Machine-learning estimates, not calculations

Calculations on V6Si5(010)/NbIr(110) with ML-predicted r2SCAN+rVV10 yield a work of separation of 4.79 J/m².
Calculations on Fm-3m Ag(100) on Pna21 ZnCl2(100) with ML-predicted r2SCAN+rVV10 (remark: this method failed a lab check: work of separation) yield a work of separation of 0.81 J/m².
With ML-predicted r2SCAN+rVV10, we obtain for CuInSe2(110)/Li3NbO4(110) a work of separation of 0.63 J/m².
Calculations on HoMg(110)/Ni3P(100) with ML-predicted r2SCAN+rVV10 yield a work of separation of 3.37 J/m².
With ML-predicted r2SCAN+rVV10, we obtain for NbIr3(111)/RhSi(100) a work of separation of 4.19 J/m².
Calculations on fcc Co(111)/HoHg(110) with ML-predicted r2SCAN+rVV10 yield a work of separation of 2.95 J/m².
With ML-predicted r2SCAN+rVV10, we obtain for P4/nmm CuMnAs(001) on Im-3m Li(110) a work of separation of 2.19 J/m².
Calculations on Pd(111)/NbGe2(0001) with ML-predicted r2SCAN+rVV10 yield a work of separation of 4.08 J/m².
Calculations on P63/mmc Ti(10-11) on Pnnm FeAs2(010) with ML-predicted r2SCAN+rVV10 (remark: this method failed a lab check: work of separation) yield a work of separation of 4.23 J/m².
Calculations on Pm-3m NdCd(110) on P4/mmm Ba2Nb5O9(001) with ML-predicted r2SCAN+rVV10 yield a work of separation of 1.64 J/m².
Calculations on CoGa3(001)/InAs(100) with ML-predicted r2SCAN+rVV10 (remark: this method failed a lab check: work of separation) yield a work of separation of 2.14 J/m².
With ML-predicted r2SCAN+rVV10, we obtain for In(110)/TiAl3(112) a work of separation of 1.63 J/m².